Output of a DFT surrogate (not simulated directly).

Formula	Symmetry	Method	ω_p [eV]
LaCe2O4	I41/a	ML-r2SCAN	1.36